crystal & functional & remark & mass density [g/cm3] \\
\hline
a-SiGeO$_x$ (Si:Ge = 81:19) & ML-r2SCAN+rVV10 & a learned potential made the glass & 2.51 \\
amorphous Ag33La7Se60 & ML-r2SCAN+rVV10 & a learned potential made the glass & 6.45 \\
amorphous Co58Al25B10Cr7 & ML-r²SCAN & a learned potential made the glass & 6.75 \\
amorphous aluminum gallium oxynitride (Al$_{0.82}$Ga$_{0.18}$O$_{0.846}$N$_{0.436}$) & ML-r2SCAN+rVV10 & a learned potential made the glass & 3.50 \\
a-Te$_{0.57}$Sb$_{0.35}$W$_{0.08}$ & ML-r2SCAN+rVV10 & a learned potential made the glass & 6.00 \\
a-Al$_{0.41}$Y$_{0.36}$Zr$_{0.17}$Si$_{0.06}$O$_{1.62}$ & ML-r2SCAN+rVV10 & a learned potential made the glass & 4.36 \\
a-Sb$_{0.55}$Ag$_{0.4}$Hf$_{0.05}$ & ML-r2SCAN+rVV10 & a learned potential made the glass & 8.05 \\
amorphous Ge39Sb8As5Se48 & ML-r2SCAN+rVV10 & a learned potential made the glass & 4.84 \\
amorphous Hf69Mg31 oxynitride with 26% N & ML-r2SCAN+rVV10 & a learned potential made the glass & 8.27 \\
amorphous Co65Ni25Ta10 & ML-r²SCAN & a learned potential made the glass & 10.25 \\
amorphous aluminum boron oxynitride (Al$_{0.95}$B$_{0.05}$O$_{1.147}$N$_{0.235}$) & ML-r2SCAN+rVV10 & a learned potential made the glass & 3.08 \\
a-Ge$_{0.5}$Se$_{0.34}$In$_{0.1}$P$_{0.06}$ & ML-r2SCAN+rVV10 & a learned potential made the glass & 5.05 \\